Machine-learning estimates, not calculations

formula & symmetry & case & theory & remark & result \\
\hline
c-Si & - & Be_i defect with the Cu interstitial as its nearest neighbour & ML-predicted HSE06 & shallow levels aren't counted & ε(+1/0) − E_V 0.99 eV \\
Ge & - & -2 state of O_i, diamond-cubic & estimated r2SCAN & - & migration barrier 1.38 eV \\
In2O3 & Ia-3 & +1 state of interstitially diffusing Ni, bixbyite & ML-predicted r2SCAN & - & rate-limiting migration barrier 0.66 eV \\
zinc-blende GaP & F-43m & As on P's site next to interstitial Ni & ML-estimated HSE06 & - & fixed-charge binding energy for As_P(0) + Ni_i(+1) → As_P–Ni_i(+1) 0.07 eV \\